Surrogate-model predictions

crystal & space group & case & method & result \\
\hline
β-silicon carbide & - & nearest-neighbor Be_Si–Au_C pair & ML-estimated HSE06 hybrid DFT & pairing energy for Fermi level at the valence band maximum (> 0 is attractive) 3 eV \\
monoclinic HfO2 & P21/c & Ag on Hf's site next to N on O's site & ML-estimated HSE06 hybrid DFT & pairing energy for Ag_Hf′′ + N_O^• → (Ag_Hf–N_O)′ (> 0 is attractive) 2.28 eV \\
wurtzite GaN & P63mc & F on N's site next to interstitial Ga & surrogate HSE06 hybrid DFT & pairing energy for F_N^•• + Ga_i^••• → (F_N–Ga_i)^••••• (> 0 is attractive) -2.47 eV \\